# Values estimated by a neural network (not simulated directly)

[ML-r²SCAN] BaCd3O4 (P-4m2), neutral O vacancy, O-rich: E_form = 2.59 eV